Surrogate-model predictions for known or invented materials (not first-principles results):

With ML-DFT-LDA, we obtain for the (103) surface of Hg5Be4Cd (space group P4/mmm) a surface energy of 0.67 J/m2. With ML-DFT (r2SCAN), we obtain for orthorhombic BeSiN₂(120) (space group Pna2₁) a surface energy of 2.69 J/m2.